Estimates, from a fitted model

# ML-estimated highest phonon frequency [cm-1]; ML-estimated thermal conductivity [W/(m K)]
Ag0.97Au0.03AlO2 = 740, 8.0
TiFeBi₀.₃₉Sm₀.₆₁PbO₆ = 730, 1.6
Ir₂MgSiO₆ = 855, 8
YCdO₃ (P2₁/c) = 617, 4.5
Na₂La₂Ti₃S₁₀ = 426, 0.8
Ni2MnTaO6 (R3) = 769, 3.9
MgNiS₂ = 363, 4.6
Mn₂Ga₂O₅ = 666, 6.1
RbSrAs (P4/nmm) = 157, 1.2
Li6MnS4 = 426, 3.8
MoPtPb₂Se₆ = 291, 0.8
P2MoO6 = 1167, 7.1
RbScF₄ = 524, 2.5
Ce2SiBi6O14 = 874, 1.0
Rb4SmPd2Br11 = 239, 0.53
Ti₀.₉₄Ge₀.₀₆O₂ = 835, 5.1